Output of a DFT surrogate for materials that may not exist (not first-principles results)

film of PdCoO2(01-12) (R-3m) on RuO2(110) (P4_2/mnm), coincidence cell 2 / ML-r2SCAN+rVV10 (remark: this method failed a lab check) / ideal work of separation 1.6 J/m²
Sr2MnO4 (space group I41/acd), O migration by the vacancy mechanism, charge: -2, path: the easiest / ML-HSE06 on a learned potential's paths / migration energy 0.9 eV
ZrNiGe2 (space group P4/nmm), (111) surface / ML-r2SCAN meta-GGA / surface energy γ 1.5 J/m²
ThSc12Al3AgRu (space group #65) / ML-r2SCAN meta-GGA / formation enthalpy -0.3 eV/atom
Ca2Ni2Bi (space group #65), (111) surface plane / an ML model of the study of adsorption in HSE06 (starting from r2SCAN's structures) / Ead of Cl using HSE06 -2.2 eV
CaMg2W3O12 (space group #99) / ML-r2SCAN+rVV10 / formation enthalpy -2.6 eV/atom
ZrSe3 monolayer contacted by TaC(100) / ML-r2SCAN+rVV10 with HSE06 band edges (remark: this method failed a lab check) / n-type Schottky barrier 0.4 eV
Sc2Sb2Se (space group #166) / ML-r2SCAN meta-GGA / formation enthalpy -1.1 eV/atom